Estimates, from a fitted model

# ML-estimated mean atomic volume [Å³]; ML-estimated formation enthalpy [eV/atom]; ML-estimated total thermal conductivity [W/(m K)]; ML-estimated characteristic Debye temperature [K]
Bi4Ge1.4Ti1.6O12 is 13.68, -1.95, 1.4, 325
Pd1.2Cu4.8Sn5 is 17.87, -0.19, 37, 268
VSbRh is 17.72, -0.40, 5.5, 290
La0.49Sr0.51MgO3 is 12.31, -2.95, 3.2, 493
GaH3N is 11.58, -0.27, 5.0, 285
Ba0.08Sr0.92 is 55.9, -0.02, 14, 139
Rb4HgBr6 is 36.8, -1.64, 0.45, 112
Li4P21I is 21.3, -0.28, 3.0, 326
LiCoV3O9 is 11.98, -2.25, 1.9, 443
Si2H18K6Te is 14.97, -0.29, 1.3, 269
Ce3P2 is 26.0, -1.40, 2.7, 249
Rb2AgTb3F12 is 15.53, -3.69, 1.0, 285
LaBi2BrO4 is 18.18, -2.10, 1.5, 265
Ga0.98Cu0.02Cl3 is 29.3, -1.35, 1.8, 150
V4SnH4O6 is 9.57, -1.67, 2.8, 469
HfH8Br4N4O2 is 14.74, -0.69, 1.2, 193
EuAgPF is 18.40, -1.86, 1.7, 246
InAsSe3 is 25.1, -0.36, 0.9, 184
Nd4Ag2O7 is 16.57, -2.83, 2.3, 293
LiTaH21Se3N7 is 11.03, -0.38, 1.8, 255
Ge7Rh3 is 16.14, -0.36, 3.8, 382
CoC5IO5 is 19.32, -0.66, 3.5, 224
Rb2Pd0.9Pt0.1Br6 is 31.3, -1.15, 0.65, 130
MgLu2La3Gd3O13 is 14.19, -3.74, 1.7, 404
YbBNi3 is 11.91, -0.42, 18, 305
Cu14Ge5O24 (Pbam) is 11.13, -1.19, 5.7, 397
TlPF4 is 17.66, -2.46, 0.9, 148
TlAlO3 is 10.79, -2.08, 5.9, 449
RbBa2O15 is 16.53, -0.80, 0.9, 216
EuCa4Co2N4 is 17.60, -0.90, 3.1, 372
Sr3Mg2As4 (C2/m) is 26.3, -1.10, 1.8, 277
Sc2Tl3Au3F18 is 15.15, -2.21, 0.9, 192